According to ML-HSE06 on a learned potential's paths, migration of the Nd vacancy in neodymium scandate (Pnma) (ion charge: 3, path: the easiest) has a migration barrier of 3.55 eV.
According to ML-HSE06, TlCr3V2S8 (Cm) has a predicted band gap of 1.41 eV.
At the ML-r2SCAN level, a Ra2GdAlO5(101) slab (I4/mcm) shows a surface energy of 0.92 J/m2.
At the ML-r2SCAN with hybrid band edges level, the a-Si0.7Zr0.3O1.45N0.36/GaN insulator-semiconductor interface (remark: a learned potential made the glass; this method failed a lab check) shows an electron barrier of 2.55 eV.